Estimated by a model fitted to DFT

Crystal	Theory	Remark	Work of separation [J/m²]
hexagonal LiPd (0001) deposited on rhombohedral Al₄C₃ (0001)	estimated r2SCAN+rVV10	this method failed a lab check: work of separation	1.63
cubic ScS (100) deposited on TiSi₂ (111) [Fddd]	estimated r2SCAN+rVV10	-	1.1
Pnma PtGe(001) on Pnma Co2Si(101)	estimated r2SCAN+rVV10	-	3.46
orthorhombic IrSi (011) deposited on orthorhombic FeP₂ (001)	estimated r2SCAN+rVV10	this method failed a lab check: work of separation	2.92
hexagonal Nb₃Se₄ (11-20) deposited on C15 MgCu₂ (100)	estimated r2SCAN+rVV10	-	1.15
Im-3m W(100) on P-3m1 MgBe2N2(10-11)	estimated r2SCAN+rVV10	this method failed a lab check: work of separation	1.74
delafossite PtCoO₂ (01-12) deposited on cubic Fe₃O₄ (100)	estimated r2SCAN+rVV10	-	2.42
Pnma Fe3C(110) on Pm-3m SrMg(110)	estimated r2SCAN+rVV10	-	1.89
rhombohedral Ca₂PI (0001) deposited on orthorhombic Y₃GaO₆ (110)	estimated r2SCAN+rVV10	-	0.28
orthorhombic PdS₂ (001) deposited on rhombohedral NaYS₂ (10-14)	estimated r2SCAN+rVV10	-	0.58
antiperovskite Ti₃InN (100) deposited on orthorhombic Pd₂B (010)	estimated r2SCAN+rVV10	-	3.11
tetragonal YSi₂ (103) deposited on rhombohedral Ni₃S₂ (21-31)	estimated r2SCAN+rVV10	-	1.4
cubic LaZn (110) deposited on hexagonal MnBi (10-10)	estimated r2SCAN+rVV10	-	1.53
413 MAX phase AlTi₄N₃ (0001) deposited on β-Ta₂N (10-10)	estimated r2SCAN+rVV10	-	4.42
rock-salt LiI (110) deposited on orthorhombic Ca₂SnO₄ (010)	estimated r2SCAN+rVV10	-	1.14
orthorhombic Sr₃As₄ (110) deposited on cubic Li₂S (110)	estimated r2SCAN+rVV10	-	0.62